Estimates, from a fitted model

Columns: ML-estimated band gap [eV]; ML-estimated thermal conductivity [W m⁻¹ K⁻¹]; ML-estimated melting point [K]; ML-estimated linear thermal expansion coefficient [×10⁻⁶ K⁻¹]; ML-estimated Debye temperature [K]
GdYCe4Fe2O12 | 2.0, 2.91, 2196, 9.6, 413
Rb2EuSnSe4 | 1.8, 0.77, 1160, 23.2, 153
Li$_{1.8}$Cs$_{0.2}$ZnF$_4$ | 8.1, 2.07, 921, 21.3, 386
Cr$_2$Nb$_{0.15}$O$_6$Re$_{0.85}$ | 1.1, 9.5, 1860, 5.9, 597
CrGdSO | 1.1, 3.53, 1948, 11.6, 305
BaTa$_2$O$_6$ | 3.7, 2.54, 2168, 7.1, 394
Na$_2$Zn$_3$S$_4$ | 3.6, 1.93, 1309, 18.6, 303
K2MgSiSe3S | 3.3, 0.85, 1087, 27.5, 216
Al$_{0.5}$La$_{1.5}$O$_3$ | 5.6, 2.98, 2301, 9.3, 402
K2Zn2S3 | 3.7, 1.76, 1265, 21.4, 277
K0.8Fe1.5Ba0.1Se2 (I4/m) | 0.59, 1.54, 1141, 23.3, 189
CrPS$_{3.4}$O$_{0.6}$ | 1.6, 3.04, 1005, 11.7, 283
ReH$_6$C$_4$S$_4$ | 2.3, 2.37, 514, 24.3, 204
Ba2AsBSe5 | 2.0, 0.73, 1074, 17.7, 176
V0.2Ti0.8Br4 | 2.1, 0.67, 419, 29.3, 118
Li$_5$RbTe$_3$ | 3.0, 1.99, 1182, 29.6, 229
Ga$_2$SiO | 1.3, 5.8, 1005, 9.7, 393
AgSr(OS$_3$)$_2$ | 2.6, 1.03, 742, 18.0, 224
RuSe$_{0.75}$S$_{1.25}$ | 1.2, 13.2, 1753, 7.8, 470
KCaPS$_4$ (No. 62) | 3.7, 1.51, 1102, 22.0, 262
Sn$_2$SbH$_{18}$C$_6$Br$_3$ (No. 14) | 3.1, 1.34, 387, 29.1, 193
K$_2$TiCu$_2$Se$_4$ | 1.7, 1.09, 1233, 22.2, 215
NdZnAsS | 1.4, 2.02, 1727, 12.3, 299
AsZn4PO | 1.3, 1.91, 1318, 13.5, 314